Machine-learning estimates, not calculations

We ran ML-predicted r2SCAN+rVV10 on I4/m Ga2Te5(100) on R3m InSe(0001) and found that its work of separation is 0.19 J/m².
We ran ML-predicted r2SCAN+rVV10 on I-42d MgGeAs2(001) on Pm-3m Mg3NF3(100) and found that its work of separation is 1.04 J/m².
We ran ML-predicted r2SCAN+rVV10 on PbS(110) [Fm-3m] grown on Ba4Ta2O9(0001) [P63/m] and found that its work of separation is 0.74 J/m².
When V6Si5(010) [Ibam] grown on HfB2(10-11) [P6/mmm] is calculated with ML-predicted r2SCAN+rVV10, the work of separation is 3.86 J/m².
When Ag(110) [Fm-3m] grown on TaGe2(10-10) [P6222] is calculated with ML-predicted r2SCAN+rVV10, the work of separation is 2.2 J/m².
We ran ML-predicted r2SCAN+rVV10 on Cu2GeTe3(121) [Imm2] grown on Ta2N(11-2-1) [P-31m] and found that its work of separation is 2.43 J/m².
We ran ML-predicted r2SCAN+rVV10 on Im-3m Ta(110) on I4/mmm HfH2(112) and found that its work of separation is 3.12 J/m².
We ran ML-predicted r2SCAN+rVV10 on Ti3AlC2(0001) [P63/mmc] grown on Zr5Ge3(0001) [P63/mcm] and found that its work of separation is 3.69 J/m².
We ran ML-predicted r2SCAN+rVV10 on CaAg(010) [Cmcm] grown on YbPd(111) [Pm-3m] and found that its work of separation is 2.06 J/m².
When Ag(001) on GaN(11−20) (wurtzite structure) is calculated with ML-predicted r2SCAN+rVV10 (remark: this method failed its lab check), the work of separation is 1.24 J/m².
We ran ML-predicted r2SCAN+rVV10 on TiN(100) [Fm-3m] grown on BaNbO3(111) [Pm-3m] and found that its work of separation is 1.98 J/m².
When Pm-3m Ba3SnO(100) on R-3m KLaO2(10-14) is calculated with ML-predicted r2SCAN+rVV10 (remark: this method failed a lab check: work of separation), the work of separation is 0.85 J/m².
We ran ML-predicted r2SCAN+rVV10 on Ta3B2(100) [P4/mbm] grown on RuSb2(110) [Pnnm] (remark: this method failed a lab check: work of separation) and found that its work of separation is 3.29 J/m².
We ran ML-predicted r2SCAN+rVV10 on Ni3C(01-12) [R-3c] grown on Bi(01-12) [R-3m] and found that its work of separation is 2.44 J/m².
We ran ML-predicted r2SCAN+rVV10 on Ti2N(110) [P42/mnm] grown on LaTe(100) [Fm-3m] and found that its work of separation is 1.64 J/m².
We ran ML-predicted r2SCAN+rVV10 on BaB2Se6(001) [Cmce] grown on ZnSe(110) [F-43m] and found that its work of separation is 0.24 J/m².
When Mo(110) deposited on rock salt-structured VC(110) is calculated with ML-predicted r2SCAN+rVV10 (remark: this method has passed no lab check, and failed one on pairs that react), the work of separation is 5.42 J/m².
When Y4C5(100) [Pbam] grown on Nb2C(011) [Pnma] is calculated with ML-predicted r2SCAN+rVV10, the work of separation is 1.77 J/m².
We ran ML-predicted r2SCAN+rVV10 on SrTl(100) [Pm-3m] grown on AlAs(100) [F-43m] (remark: this method failed a lab check: work of separation) and found that its work of separation is 1.9 J/m².
We ran ML-predicted r2SCAN+rVV10 on V5Si3(101) [I4/mcm] grown on Sc2C(0001) [P-3m1] and found that its work of separation is 3.04 J/m².
We ran ML-predicted r2SCAN+rVV10 on Sc(0001) deposited on Zr-terminated 211 MAX-structured Zr2SnC(0001) (remark: this method has passed no lab check, and failed one on pairs that react) and found that its work of separation is 3.03 J/m².
We ran ML-predicted r2SCAN+rVV10 on P63/mmc Ho(10-11) on P63/mmc Ti2AlC(0001) and found that its work of separation is 3.06 J/m².
When CuAlO2(01-12) [R-3m] grown on LaCuOSe(102) [P4/nmm] is calculated with ML-predicted r2SCAN+rVV10, the work of separation is 0.83 J/m².
We ran ML-predicted r2SCAN+rVV10 on TiAl3(001) [I4/mmm] grown on MnAs(10-10) [P63/mmc] and found that its work of separation is 2.33 J/m².